## Cs₂KYP₂ (Ibam)
ML-DFT-HSE06 results
predicted least direct gap: 2.02 eV